Surrogate-model predictions

We ran ML-predicted r2SCAN+rVV10 on a film of Y4C5 (110) (Pbam) on WC (10-11) (P-6m2) and found that its separation work is 3.1 J m⁻².
We ran ML-predicted r2SCAN+rVV10 on a film of YPd3 (111) (Pm-3m) on Pr2O2S (0001) (P-3m1) (remark: this method failed a lab check: work of separation) and found that its separation work is 1.33 J m⁻².
We ran ML-predicted r2SCAN+rVV10 on a film of KTaO3 (110) (Pm-3m) on LaScO3 (100) (Pnma) and found that its separation work is 2.87 J m⁻².
When I4/mcm W2B(101) on Pnma Pd3B(001) is calculated with ML-predicted r2SCAN+rVV10, the separation work is 4.56 J m⁻².
When an Ir (001)/W2C (111) (ζ-Fe2N structure) stack is calculated with ML-predicted r2SCAN+rVV10 (remark: this method has passed no lab check, and failed one on pairs that react), the ideal work of separation (W_sep) is 4.82 J m⁻².
When P6/mmm LaGa2(10-12) on Cmcm YSi(010) is calculated with ML-predicted r2SCAN+rVV10, the separation work is 1.59 J m⁻².
We ran ML-predicted r2SCAN+rVV10 on a film of KCl (100) (Fm-3m) on Ag2O (100) (Pn-3m) and found that its separation work is 0.63 J m⁻².
We ran ML-predicted r2SCAN+rVV10 on a film of PtGe (001) (Pnma) on B13C2 (01-15) (R-3m) and found that its separation work is 2.28 J m⁻².
When P6/mmm AlB2(10-12) on Cmcm NaAlF4(010) is calculated with ML-predicted r2SCAN+rVV10 (remark: this method failed a lab check: work of separation), the separation work is 0.44 J m⁻².
We ran ML-predicted r2SCAN+rVV10 on a film of Hf2Ge (211) (I4/mcm) on AgCl (100) (Fm-3m) (remark: this method failed a lab check: work of separation) and found that its separation work is 1.93 J m⁻².
When a film of Ho (10-11) (P63/mmc) on TmTl (110) (Pm-3m) is calculated with ML-predicted r2SCAN+rVV10, the separation work is 2.09 J m⁻².
When a film of ZrNi3 (10-11) (P63/mmc) on Bi (01-12) (R-3m) is calculated with ML-predicted r2SCAN+rVV10, the separation work is 2.65 J m⁻².